Estimates for ideal, clean interfaces

With ML-predicted r2SCAN+rVV10, we obtain for Co₂MnSi (111) on top of Ru (101̄0) an ideal work of separation (W_sep) of 4.84 J/m².

Calculations on C2/m Ni3Sn4(001) on Pa-3 PdAs2(100) with ML-predicted r2SCAN+rVV10 yield an ideal work of separation (W_sep) of 1.64 J/m².

Calculations on RbTbSe₂ (112̄0) on top of Sr₂NI (0001) with ML-predicted r2SCAN+rVV10 yield an ideal work of separation (W_sep) of 0.29 J/m².

With ML-predicted r2SCAN+rVV10, we obtain for PtSn (101̄1) on top of ZnGeAs₂ (110) (remark: this method failed a lab check: work of separation) an ideal work of separation (W_sep) of 1.75 J/m².